Surrogate-model predictions for known or invented materials.

ML-HSE06 run on LaSiF7 (P2_1/c) finished: estimated bandgap = 9.58 eV
ML-r²SCAN run on amorphous Mg0.48Si0.46La0.06OxNy (N/(N+O) = 0.08) (remark: a learned potential made the glass) finished: estimated energy gap including band tails = 3.69 eV